# Learned estimates of DFT results for known or invented materials

Within ML-r²SCAN+rVV10 with HSE06 band edges, a Ca vacancy in Cd2CaTe3 [#9] (remark: further charges may be stable) is found to have a transition level above valence band (0/-1) of 0.77 eV.

A Si-on-P antisite in SrSiP2 [#122] was studied in ML-r²SCAN with HSE06 band edges (remark: further charges may be stable), where its transition level above valence band (0/-1) equals 0.86 eV.

Within ML-HSE, Al replacing Ge in ordered BeGeAs1.5P0.5 [#5] (remark: further charges may be stable) is found to have a transition level above valence band (0/-1) of 0.03 eV.

Al replacing Hf in hafnium oxide [#14] was studied in ML-r²SCAN with HSE06 band edges (remark: further charges may be stable), where its transition level above valence band (0/-1) equals 1.03 eV.